None of the values below was calculated or measured; each is a machine-learned estimate of what the named method would yield. Some random noise has been added.

Question: For the interface between Mo (110) and quartz-structured SiO2 (0001) containing 9.7e14 fluorine atoms per square centimetre (remark: this method failed a lab check: a work of adhesion's change between two substrates), what is the relaxed work of separation (impurity left on the energetically preferred surface) in ML-predicted r2SCAN+rVV10? Answer: 0.27 J/m².
ML-predicted HSE06 predicts the E_bind (neutral defects, energy released on pairing) for interstitial Cl next to interstitial Pt in wurtzite AlN (P63mc) to be 4.2 eV.
At the ML-predicted r2SCAN level, the interfacial dopant segregation energy for one indium atom in place of a host Si atom at the a-Ga0.7La0.3O1.5/Si (100) interface (remark: an idealized interface; a learned potential made the glass) is -0.26 eV.
If you need the pairing energy for neutral pair from neutral constituents (isolated defects minus complex) for P on O's site next to Ru on Cu's site in Cu2O (Pn-3m), ML-predicted HSE06 gives 1.4 eV.
With exchange and correlation described by ML-predicted r2SCAN, the interfacial dopant segregation energy for the Cr3Si/Si (110) heterointerface hosting beryllium substituting for Si (remark: an idealized interface) is -2.3 eV.
The value we adopt for the ML-predicted r2SCAN energy of segregation (dopant at the optimal interface site minus dopant in the semiconductor) of indium on a host lattice site placed at the IrGa-on-Si (111) interface (remark: an idealized interface) is about -1.2 eV.
Going by ML-predicted r2SCAN, the interface segregation energy (referenced to the dopant inside the semiconductor, negative if the best interface site attracts it) for the Sb (arsenic type)/Si (110) heterointerface hosting substitutional aluminum (remark: an idealized interface) should be -0.4 eV.
If you need the association energy (positive means attraction) for neutral pair from neutral constituents for the complex formed by a sulfur interstitial defect and an iron interstitial defect (S_i–Fe_i) in B1 MgO, ML-predicted HSE06 gives about 5.11 eV.
